Learned estimates of DFT results for real and hypothetical materials (not calculations)

| Crystal | Space group | Theory | Predicted Eg [eV] |
|---|---|---|---|
| YbCsF₃ | #221 | ML-HSE06 | 1.90 |
| SrCdS₂O₈ | #12 | ML-HSE06 | 6.19 |
| K₃LaB₂O₆ | #14 | ML-HSE06 | 5.21 |
| KAgZrSeS2 | P21/m | ML-HSE06 | 1.22 |
| Rb2GeTe3 | P-1 | ML-HSE06 | 1.60 |
| MgLa₂O₄ | #12 | ML-HSE06 | 4.68 |
| InZnBa₂ | #123 | ML-HSE06 | 0.00 |
| TiCrAg₂Se₄ | #10 | ML-HSE06 | 0.12 |
| CaY₂O₇B₂ | #176 | ML-G0W0 with spin-orbit coupling | 7.14 |
| Rb4PaMoO2F11 | P-1 | ML-HSE06 | 5.08 |
| AgRbCl₂ | #63 | ML-HSE06 | 3.58 |
| Al₄KCN₃ | #187 | ML-HSE06 | 2.60 |
| RbPt₂As₃O₁₂ | #167 | ML-DD-RSH-CAM with spin-orbit coupling | 4.90 |
| InTlSi₂O₆ | #1 | ML-HSE06 | 4.71 |
| MoInY₄N₇ | #82 | ML-G0W0 with spin-orbit coupling | 2.49 |
| WSc₂O₆ | #136 | ML-DD-RSH-CAM with spin-orbit coupling | 4.86 |